Please note that all values here are machine-learned estimates of the indicated method's results, not actual calculations or measurements. Some random noise has been added.

Result for the Hf3Si2/Si(001) heterointerface hosting the Mn interstitial (remark: an idealized interface), estimated r2SCAN level, bulk-to-interface segregation energy: -2.49 eV.
What does estimated r2SCAN give for the interfacial segregation energy of an extra B atom between lattice sites at the interface of Si(001) with an overlayer of RhGe (remark: an idealized interface)? about -3.52 eV.
Method: estimated r2SCAN; property: segregation energy (dopant energy at the best interface site minus that inside the semiconductor); structure: the Ti interstitial sitting between the Mo2B film and the Si(001) surface (remark: an idealized interface); value: -2.02 eV.
If estimated r2SCAN is used for an interface between Ti5Si3 and Ge(001) containing an interstitial Mo atom (remark: an idealized interface), the resulting bulk-to-interface transfer energy (dopant energy at the best interface site minus that in the semiconductor) is -3.51 eV.
The value we adopt for the estimated r2SCAN dopant segregation energy (positive if the dopant prefers the semiconductor interior to every interface site) of the Cr_i defect where PdCu3 meets Si(110) (remark: an idealized interface) is about -1.92 eV.
Next is a single Sn atom replacing Si at the buried interface of amorphous Al0.6Ti0.4O1.7-covered Si(001) (remark: an idealized interface; a learned potential made the glass), where estimated r2SCAN puts the bulk-to-interface segregation energy at 0.0 eV.
The entry for substitutional Se on the Si site at the plane of contact between ZrGe (FeB type) and Si(001) (remark: an idealized interface) records the estimated r2SCAN interface segregation energy (lowest-energy interface site minus semiconductor bulk site) as about -3.4 eV.
Question: For an extra C atom between lattice sites at the Si(001) face beneath a layer of amorphous Hf0.6Mg0.4O1.6 (remark: an idealized interface; a learned potential made the glass), what is the solute segregation energy (energy with the dopant at its preferred interface site less that with it in the semiconductor) in estimated r2SCAN? Answer: -1.6 eV.
The short answer is that the estimated r2SCAN solute segregation energy (energy with the dopant at its preferred interface site less that with it in the semiconductor) for a single Cu interstitial at the boundary between SiGe(001) and a film of Nb3Au (remark: an idealized interface) is -1.77 eV.
Turning to Al at a site normally held by Si at the boundary between Si(110) and a film of Mo3Ge (remark: an idealized interface), the estimated r2SCAN segregation energy (dopant energy at the best interface site minus that inside the semiconductor) amounts to -1.59 eV.
With the estimated r2SCAN functional, the bulk-to-interface transfer energy (dopant energy at the best interface site minus that in the semiconductor) for Be on the Si sublattice at the junction of Mg and SiGe(110) (remark: an idealized interface) works out to -0.8 eV.
As for an interface between amorphous Mg0.8Al0.2O1.1 and Si(001) containing an extra B atom between lattice sites (remark: an idealized interface; a learned potential made the glass), the segregation energy (dopant energy at the best interface site minus that inside the semiconductor) with estimated r2SCAN comes out at -1.4 eV.
The table lists the estimated r2SCAN segregation energy (final minus initial energy as the dopant leaves the semiconductor interior for the best interface site) for the Fe_i defect at the plane of contact between Gd (hcp) and Si(001) (remark: an idealized interface) as -2.1 eV.
